Ba8Mn7GeS8O4F8 (space group C2/m) | ML-r2SCAN | largest spin moment within a sphere: 4.08 μB
ThPd2RuPt14W (space group P4/mmm) | ML-r2SCAN | largest spin moment within a sphere: 1.75 μB
UHBr6 (space group P-1) | ML-r²SCAN+rVV10 | largest spin moment within a sphere: 1.18 μB
Zr3Pt3Fe4 (space group I-43d) | ML-r2SCAN | largest spin moment within a sphere: 2.87 μB
NiCo3Si4 (space group R3) | ML-r2SCAN | largest spin moment within a sphere: 0.43 μB
GaU3 (space group P-6m2) | ML-r2SCAN | largest spin moment within a sphere: 1.13 μB
potassium copper trichloride (space group Pbcn) | ML-r²SCAN+U+rVV10 | largest spin moment within a sphere: 0.61 μB
Cr2Rh5Pd (space group Amm2) | ML-r2SCAN | largest spin moment within a sphere: 2.71 μB
MnSnF6 (space group P-1) | ML-r²SCAN+U | largest spin moment within a sphere: 4.26 μB
Ba3Ca9Cr2O13 (space group P21) | ML-r²SCAN+U | largest spin moment within a sphere: 3.10 μB
Ca3MnGa3 (space group C2/m) | ML-r2SCAN | largest spin moment within a sphere: 3.92 μB
Ti3CoPt4 (space group I4/mmm) | ML-r2SCAN | largest spin moment within a sphere: 1.84 μB
ZrVZn11 (space group C2/m) | ML-r2SCAN | largest spin moment within a sphere: 1.79 μB
Ni3B7O13Br (space group F-43c) | ML-r²SCAN+U | largest spin moment within a sphere: 1.73 μB
Fe11Rh (space group Cmmm) | ML-r2SCAN | largest spin moment within a sphere: 2.99 μB
MnPd6Si (space group Fm-3m) | ML-r2SCAN | largest spin moment within a sphere: 4.21 μB
Ti2Fe4F3C3 (space group P63/mmc) | ML-r2SCAN | largest spin moment within a sphere: 2.63 μB
RaNi3(CO3)4 (space group R32) | ML-r²SCAN+U | largest spin moment within a sphere: 1.70 μB
Sr2Ag2NiO2Se2 (space group I4/mmm) | ML-r2SCAN | largest spin moment within a sphere: 1.46 μB
Ti4CrBi3As (space group P63/mmc) | ML-r2SCAN | largest spin moment within a sphere: 3.00 μB
Ga2MnO5 (space group C2/m) | ML-r²SCAN+U | largest spin moment within a sphere: 2.60 μB
RbGdSe2 (space group R-3m) | ML-r²SCAN+rVV10 | largest spin moment within a sphere: 7.04 μB
Ca3HfCr3WCl4O11 (space group P21/c) | ML-r²SCAN+U | largest spin moment within a sphere: 2.63 μB
ordered Mg0.5Zn19.5Ti3Co (space group Cmm2) | ML-r2SCAN | largest spin moment within a sphere: 1.24 μB
Sr2CsFe2GaO7 (space group Cc) | ML-r²SCAN+U | largest spin moment within a sphere: 3.72 μB
DyMoO4Br (space group P-1) | ML-r2SCAN (remark: 4f moments left out) | largest spin moment within a sphere: 0.49 μB
LaMnHf11 (space group C2/m) | ML-r2SCAN | largest spin moment within a sphere: 3.45 μB
Sc3Fe4B4 (space group Immm) | ML-r2SCAN | largest spin moment within a sphere: 2.04 μB
YCr2Si2C (space group P4/mmm) | ML-r2SCAN | largest spin moment within a sphere: 1.30 μB
Mn4Co2CuRh6 (space group P4mm) | ML-r2SCAN | largest spin moment within a sphere: 3.72 μB
Hf2Cr3Ga (space group R-3m) | ML-r2SCAN | largest spin moment within a sphere: 2.67 μB
Hf2MoMn4Si4 (space group Immm) | ML-r2SCAN | largest spin moment within a sphere: 2.64 μB